# Neural-network predictions for known or invented materials

At the ML-r²SCAN+rVV10 level, Pd(111) bonded to rutile-structured MgF₂(101) (remark: this method failed a lab check) shows a W_sep of 0.59 J m-2.
At the ML-HSE06 hybrid DFT level, Sr3CdTiWO9 (P3m1) shows a predicted band gap Eg of 4.16 eV.
According to ML-r2SCAN meta-GGA, FrNa₂Cl₆F₄ (C2/m) has a predicted band gap Eg of 0.79 eV.
According to ML-r2SCAN meta-GGA, Tb₃₃Al₂₇Cu₈Pd₄ (R32) has an E_form of -0.52 eV/atom.
According to ML-r2SCAN meta-GGA, Si₀.₆₄Zr₀.₁₇Hf₀.₁₃Mg₀.₀₆O₁.₉₄ glass (remark: a learned potential made the glass) has a low-frequency dielectric constant of 7.31.
According to ML-r2SCAN meta-GGA, the (111) surface plane of Li₃GaN₂ (Ia-3) has an ionization potential (IP) of 3.28 eV.
At the ML-r2SCAN meta-GGA level, Ca₂La₃Sn₃ (P6₃/mcm) shows a G-modulus of 29.4 GPa.
At the ML-HSE06 hybrid DFT level, F substituting for S (F_S) in Co₃IrSb₄S₄ (R3) (remark: further charges may be stable) shows a (+1/0) charge transition level above the VBM of 0.95 eV.
At the ML-HSE06 hybrid DFT level, Bi₂PtSe₂ (P1) shows a predicted band gap Eg of 0.00 eV.
At the ML-r2SCAN meta-GGA level, Sc₄Pt₇Cr₂ (Pbam) shows a bulk elastic modulus of 168 GPa.
At the ML-r²SCAN+rVV10 with HSE06 band edges level, F-43m BP(111)B on P-3m1 BaMg2P2(0001) shows a valence band lineup (BP measured from BaMg₂P₂) of 0.90 eV.
At the ML-r2SCAN meta-GGA level, the (111) surface plane of TiInRu₂ (Fm-3m) shows a WF of 4.22 eV.
According to ML-r²SCAN+rVV10 with HSE06 band edges, CsAgO(101) deposited on Rb₂PtC₂(10-10) has a valence band lineup (CsAgO measured from Rb₂PtC₂) of -1.46 eV.
At the ML-HSE06 on a learned potential's paths level, Ba vacancy hopping in BaSrGa₄O₈ (Imm2) (ion charge: 3, path: the easiest) shows an Em of 1.90 eV.
At the ML-r2SCAN meta-GGA level, a neutral P monovacancy (V_P) in Sr₃Zn₂SiP₅ (C2) (phosphorus-rich environment) shows a defect formation enthalpy ΔHf of 0.64 eV.
According to ML-r2SCAN meta-GGA, a neutral Hf monovacancy (V_Hf) in ScAg₇Hf₅ (Imm2) (hafnium-rich environment) has a defect formation enthalpy ΔHf of 2.09 eV.
According to ML-r²SCAN+rVV10 with HSE06 band edges, Cd₂GeAs₄(001) deposited on Ca₂SnO₄(010) has a valence band lineup (Cd₂GeAs₄ measured from Ca₂SnO₄) of 2.75 eV.
At the ML-r²SCAN+D3 level, Ge₀.₃₅Sb₀.₂₁Te₀.₂₉Se₀.₁₅ glass (remark: a learned potential made the glass) shows a predicted electronic band gap ignoring tail states of 1.02 eV.
According to ML-HSE06 with spin-orbit coupling, Be₂PoS (P3m1) has a predicted band gap Eg of 1.34 eV.
At the ML-DFT (PBEsol) level, Cu₄PtO₅ (C2/m) shows an electrical resistivity at 300 K of 37.0 micro-ohm cm.
At the ML-r²SCAN+U level, the (101) surface plane of Ba₃Pt₂O₅ (Immm) (from the bulk band edges) shows an ionization potential (IP) of 2.14 eV.
According to ML-r²SCAN+rVV10, amorphous Fe88Mg9Si3 oxynitride with 50% N (remark: a learned potential made the glass) has an energy of formation from the elements of -0.99 eV/atom.
According to ML-HSE06 + SOC, Al₀.₈₇₅Ga₀.₁₂₅As₀.₇₅P₀.₂₅/GaAsP (P fraction 0.5625) (substrate: In₀.₃₇₅Ga₀.₆₂₅As(001)) (remark: this method failed a lab check) has a conduction band lineup (GaAs₀.₄₃₇₅P₀.₅₆₂₅ measured from Al₀.₈₇₅Ga₀.₁₂₅As₀.₇₅P₀.₂₅) of 0.04 eV.
At the ML-HSE06 hybrid DFT level, In substituting for Si (In_Si) in β-SiB₃ (remark: further charges may be stable) shows a (0/-1) charge transition level above the VBM of 1.34 eV.